Approximate values from a learned model for known or invented materials.

Compound & Space group & Case & Theory & Remark & Result \\
\hline
P63mc ZnS(0001)A [4H polytype] on P-4m2 Si3Ge(210) [diamond structure (310)] & - & - & ML-r2SCAN+rVV10 & this method failed a lab check & ideal work of separation 1.74 J/m² \\
Al2AsS2 & P21/m & - & ML-r²SCAN & - & estimated band-gap energy 0.59 eV \\
ThCu$_2$As$_2$ & P$\bar{3}$m1 & $\mathrm{Th_{Cu}}$, defect formation energy minimized over growth conditions & ML-r2SCAN+rVV10 with HSE06 band edges & further charges may be stable & defect formation enthalpy with the Fermi energy at midgap 3.70 eV \\
La$_2$ZnZrO$_6$ & Cmc2$_1$ & - & ML-HSE06 & - & estimated band-gap energy 4.87 eV \\
Ge$_3$Se$_{44}$W$_{53}$ glass & - & - & ML-r2SCAN+rVV10 & a learned potential made the glass & formation energy E$_f$ -0.07 eV per atom \\
TaNb$_2$Te$_2$Se$_4$ & P3m1 & - & ML-HSE06 & - & estimated band-gap energy 0.00 eV \\
Li$_2$LaTa$_2$Rh$_3$O$_{12}$ & P1 & - & ML-HSE06 & without LO-TO splitting & ω$_{max}$(Γ) 804 cm-1 \\
La$_2$Mg$_2$Ga$_{10}$Fe$_2$Ru & R$\bar{3}$m & - & ML-r²SCAN & - & enthalpy of formation -0.36 eV per atom \\
V$_3$Re/ZrO$_2$ gate stack & - & - & ML-r²SCAN & a learned potential made the glass; this method failed a lab check & effective work function (EWF) 3.97 eV \\
crystalline Mo$_3$Rh/ZrO$_2$ gate stack & - & - & ML-r²SCAN & a learned potential made the glass & unrelaxed work of separation 2.86 J/m² \\
Mg$_{32}$Sc$_3$Al$_{21}$F$_2$ & Cm & (1 0 $\bar{3}$) surface plane & ML-r2SCAN+D4 & - & electron work function 3.81 eV \\
Ti$_2$ZnC MAX phase & - & - & ML-r²SCAN & - & room-temperature resistivity 30.4 μΩ-cm \\
Ir(111) on NaTaO3(001) (orthorhombic perovskite structure) & - & - & ML-r2SCAN+rVV10 with HSE06 band edges & - & electron barrier height 0.77 eV \\
ZnS0.25Te0.75/In0.5Ga0.5As0.5Sb0.5 on InP(001) & - & - & ML-HSE06+SOC & this method failed a lab check & valence band offset E$_v$(first layer) − E$_v$(second layer) -0.73 eV \\
Zr$_6$Fe$_3$SnGe$_4$Mo$_2$ & P2 & - & ML-PBEsol & - & room-temperature resistivity 121 μΩ-cm \\
La$_4$Au$_2$O$_9$ & Pbcn & neutral $\mathrm{V_{O}}$, at the O-rich extreme & ML-r²SCAN & - & formation enthalpy 2.21 eV \\
Y$_5$ScAg$_6$ & Cmmm & (1 3 1) surface plane & ML-r²SCAN & - & surface formation energy 1.08 J/m² \\
pyrite-type RuSe$_2$(100) covered by cubic CuCl(110) & - & - & ML-r2SCAN+rVV10 with HSE06 band edges & - & valence band offset E$_v$(film) − E$_v$(substrate) 0.21 eV \\
BaHf0.75Ge0.25O3/LaAl0.5Sc0.5O3 on KNbO3(001) & - & - & an ML model of a dielectric-dependent hybrid+SOC & this method failed a lab check & valence band offset E$_v$(first layer) − E$_v$(second layer) -0.34 eV \\
Ir(001) on bixbyite-type In$_2$O$_3$(110) & - & - & ML-r2SCAN+rVV10 with HSE06 band edges & - & electron barrier height -0.03 eV \\
AgNaLiAlO$_3$ & Cc & - & ML-r²SCAN & - & incompressibility 83 GPa \\
In$_{0.375}$Ga$_{0.625}$P$_{0.375}$Sb$_{0.625}$/SiGe (Ge content 6.25%) heterojunction, strained to Si (110) & - & - & ML-HSE06+SOC & this method failed a lab check & valence band offset E$_v$(first layer) − E$_v$(second layer) 1.23 eV \\
I4/mcm Mo5Si3(101) on P-3m1 MgO2H2(0001) & - & - & ML-r2SCAN+rVV10 with HSE06 band edges & this method failed a lab check & electron barrier height 2.77 eV \\
cubic V$_3$Sb(110) on top of tetragonal SnO$_2$(101) & - & - & ML-r2SCAN+rVV10 & this method failed a lab check & ideal work of separation 5.32 J/m² \\